ordered NiGe0.5Si0.5 (10-1) surface (P21/m, No. 11) by ML-r2SCAN+rVV10 => work function 4.81 eV
La3P2O (C2/m), (10-2) surface by ML-DFT (PBEsol) => work function 2.62 eV
hafnium diarsenide (110) surface (Pnnm, No. 58) by ML-r2SCAN meta-GGA => work function 4.72 eV
Hf2HgS3 (0001) surface (P-6m2, No. 187) by ML-r2SCAN meta-GGA => work function 4.59 eV
NiV2S6 (40-1) surface (C2/m, No. 12) by ML-r2SCAN+rVV10 => work function 5.90 eV
Ta2NbPt3 (Pmma), (101) surface by ML-r2SCAN meta-GGA => work function 4.56 eV
Al9Fe4SiBi3Mo3 (10-10) surface (P3m1, No. 156) by ML-r2SCAN meta-GGA => work function 4.30 eV
Hg8Ti2NaRb (201) surface (Pmm2, No. 25) by ML-r2SCAN meta-GGA => work function 3.35 eV
Zr2NiSn (P21/m), (20-1) surface by ML-r2SCAN meta-GGA => work function 3.88 eV
Ti3Zr8O2 (11-20) surface (R-3m, No. 166) by ML-r2SCAN meta-GGA => work function 3.41 eV
Ag7Sr3Sb4 (201) surface (C2/m, No. 12) by ML-r2SCAN meta-GGA => work function 3.76 eV
Sc2Cu5N5 (P63/mmc), (0001) surface by ML-r2SCAN meta-GGA => work function 5.06 eV